None of the values below was calculated or measured; each is a machine-learned estimate of what the named method would yield. Some random noise has been added.

Our estimated r2SCAN+rVV10 estimate of the relaxed work of separation for Al(001) on MgO(001) (rock salt structure) with a sheet density of 2.5e14 F atoms per cm² between them (remark: this method failed a lab check: a work of adhesion's change between two substrates) is 0.54 J/m2.
Applied to silicon containing an extra vanadium atom between lattice sites attached to a vacancy whose nearest neighbours include three Al, estimated HSE06 gives the trap binding energy (last interstitial only, all species neutral, positive if trapped) as 1.77 eV.
The estimated HSE06 prediction for the defect-pair binding energy of a complex of As on the O sublattice and an interstitial Au atom at nearest-neighbour separation in rhombohedral LaAlO3 (remark: all defects neutral) is 1.73 eV.
The short answer is that the estimated HSE06 interstitial trapping energy for a vacancy whose nearest neighbours include three Be in Si (Fd-3m) with the Zn_i defect attached (remark: all defects neutral) is 3.1 eV.
The estimated r2SCAN data give the interface segregation energy (lowest-energy interface site minus semiconductor bulk site) for a single Ga atom replacing Si at the interface of amorphous ScTaO4 on SiGe(001) (remark: an idealized interface; a learned potential made the glass) as about 0.25 eV.
Applied to the B_i defect in the interfacial region of Ti/SiGe(110) (remark: an idealized interface), estimated r2SCAN gives the segregation energy (best interface site versus semiconductor bulk, negative values favour pile-up) as about -3.0 eV.
For reference, the estimated HSE06 pairwise binding energy for Ag occupying one Zr site paired with Se at a site normally held by O at nearest-neighbour distance in ZrO2 (remark: all defects neutral) is 2.1 eV.
The total binding energy for a dopant-vacancy complex of composition Ge3AlV in Si (Fd-3m) (remark: all defects neutral), according to estimated HSE06, is 3.07 eV.
Estimated HSE06 | an interstitial Cl atom directly beside the Sb-on-O substitution in β-Ga2O3 | complex binding energy (sum of the two neutral formation energies minus that of the neutral pair) | 1.0 eV
The estimated r2SCAN data give the bulk-to-interface segregation energy for interstitial Ta at the interface of Pd2As on Si(001) (remark: an idealized interface) as -2.3 eV.
Estimated HSE06 predicts the binding energy (drop in energy from two distant neutral defects to one neutral pair) for a single S atom replacing O paired with a single Ti atom replacing Al at nearest-neighbour distance in θ-Al2O3 to be -0.5 eV.
Here the pair binding strength (energy by which the neutral pair lies below its separate neutral constituents) for the 1NN complex of one S atom in place of a host O atom with substitutional As on the O site in monoclinic ZrO2 is given by estimated HSE06 as 0.9 eV.
Estimated r2SCAN+rVV10 | a film of Li(110) on Mo2C(111) (ζ-Fe2N structure) with 0.58 ML of B at the interface (remark: this method has passed no lab check, and failed one on pairs that react) | relaxed separation work | about 3.3 J/m2
The estimated r2SCAN film-substrate work of separation (including relaxation, with the impurity remaining on the surface where it is more stable) for Li(110) on Nb-ended aluminium diboride-type NbB2(0001) with 3.6 atoms of S per square nanometre between them (remark: not checked against measurements) is 2.2 J/m².
This section concerns Se on a host lattice site in the interfacial region of amorphous HfTiO4/Si(001) (remark: an idealized interface; a learned potential made the glass), whose solute segregation energy (energy with the dopant at its preferred interface site less that with it in the semiconductor) in estimated r2SCAN is -1.4 eV.
When a layer of CuAu(101) on a substrate of TiSi(210) (FeB structure) with 1/3 ML of N sandwiched between them (remark: this method has passed no lab check, and failed one on pairs that react) is treated with estimated r2SCAN+rVV10, the separation energy per unit area (after relaxation, impurity kept on the side that minimizes the energy) is about 1.70 J/m².
For the pairwise binding energy for substitutional O on the S site and a single Si atom replacing Mo on neighbouring sites in monolayer MoS2 (remark: all defects neutral), the estimated HSE06 value is about 0.56 eV.
